compound; space group; system; method; remark; result
Ba2TiS4; Pnma; interstitial H; ML-DD-RSH-CAM; further charges may be stable; transition level above valence band (+1/0) 2.27 eV
SrAgS2O8; P-1; -; ML-DFT-r2SCAN; -; shear modulus 24.8 GPa